crystal & method & remark & formation energy per atom [eV per atom] \\
\hline
amorphous Sn8Te71Se21 & ML-r2SCAN+rVV10 & a learned potential made the glass & 0.0 \\